{"formula": "TlCdInBr4", "sg": "C2/m", "xc": "ML-r²SCAN+rVV10", "mh* along c [m_0]": 1.48}
{"formula": "Rb2TiF6", "sg": "P63mc", "xc": "ML-DFT (r2SCAN)", "in-plane (ab) electron effective mass [m_0]": 42}
{"formula": "CaYTi2Co6Pt2", "sg": "P-6m2", "xc": "ML-DFT (r2SCAN)", "energy of the lowest non-ferromagnetic order relative to the ferromagnetic state [meV per magnetic atom]": 3}
{"formula": "ZnSAsP", "sg": "I212121", "xc": "ML-r²SCAN shifted to the HSE06 gap", "limiting efficiency of a 0.5-micrometre-thick solar cell based on the direct absorption spectrum [%]": 14.4}
{"formula": "Zn4B6O12Te", "sg": "Cm", "xc": "ML-DFT (r2SCAN)", "Debye temperature θD from the average phonon frequency [K]": 1082}
{"formula": "V3Mo5 intermetallic", "sg": "P4/mmm", "xc": "ML-DFT (r2SCAN)", "elastic anisotropy (universal index)": 0.76}
{"formula": "La3GaSn6 intermetallic", "sg": "Cmmm", "xc": "ML-DFT (r2SCAN)", "absorption cross section per particle volume (C_abs/V) for a small sphere immersed in water, 700 to 1350 nm [μm²/μm³]": 4.40}
{"formula": "Yb3O (ytterbium oxide)", "sg": "P-31m", "xc": "ML-DFT (r2SCAN)", "zero-point energy (ZPE) [meV/atom]": 24.8}